Estimates for ideal, clean interfaces

Compound, Method, Work of separation W_sep [J/m2]
hexagonal Cr2AlC(10-10) on top of orthorhombic Cr3C2(101), ML-predicted r²SCAN+rVV10, 4.54
fcc Au(111) on top of hcp Tl(10-10), ML-predicted r²SCAN+rVV10, 1.5
orthorhombic VB(010) on top of cubic MgAg(100), ML-predicted r²SCAN+rVV10, 2.85
orthorhombic BaCeO3(001) on top of cubic ScAuSn(110), ML-predicted r²SCAN+rVV10, 2